{"formula": "Fe4NiO5", "sg": "P42/m", "xc": "ML-r2SCAN, quasi-harmonic to first order", "r2SCAN-calculated average linear thermal expansivity at T = 300 K [10⁻⁶/K]": 9}
{"formula": "Ce6Mg23", "sg": "Fm-3m", "xc": "ML-r2SCAN, quasi-harmonic to first order", "r2SCAN-calculated average linear thermal expansivity at T = 300 K [10⁻⁶/K]": 17}
{"formula": "Gd4VO4Se3", "sg": "P2/m", "xc": "ML-DFT (r2SCAN)", "average linear thermal expansivity at T = 300 K [10⁻⁶/K]": 10}
{"formula": "La9V7Si12Rh13", "sg": "P31m", "xc": "ML-r2SCAN, quasi-harmonic to first order", "r2SCAN-calculated average linear thermal expansivity at T = 300 K [10⁻⁶/K]": 8}